Formula  Space group  Case  Method  Remark  (0/-1) charge transition level above the VBM [eV]
orthorhombic AlBa₃F₉  Pnma  vanadium dopant on an Al site  ML-r2SCAN with HSE06 band edges  further charges may be stable  6.38
PaHTeS  R3m  N on Te's site  ML-DFT-HSE06  further charges may be stable  0.25
ErPO4  I41/amd  Fe on Er's site  ML-DFT-HSE06  further charges may be stable; 4f levels left out  2.00
Mg2PtSnO6  P21/c  Pt on Sn's site  ML-DFT-HSE06  further charges may be stable  2.61
monoclinic CdGeK₂S₄  C2  Ge vacancy  ML-DFT-HSE06  further charges may be stable  2.44
monoclinic InS₄  C2/c  Cl dopant on a S site  ML-DFT-HSE06  further charges may be stable  0.82
orthorhombic Nb₁₂O₃₃TaTl  Pmmm  Nb vacancy  ML-DD-RSH-CAM  further charges may be stable  1.84
Zn2ScAlS5  P3m1  Al on S's site  ML-DFT-HSE06  further charges may be stable  2.06
monoclinic InO₄Sb  P2₁/c  Mg dopant on an In site  ML-r2SCAN with HSE06 band edges  further charges may be stable  0.97
cubic CdS  F-43m  Sb dopant on a S site  ML-DFT-HSE06  further charges may be stable  1.32
monoclinic Ge₂O₇Y₂  P2₁/m  N dopant on an O site  ML-r2SCAN with HSE06 band edges  further charges may be stable  2.45
tetragonal Ca₂Ge  I-42d  Sb dopant on a Ge site  ML-r2SCAN with HSE06 band edges  further charges may be stable  1.09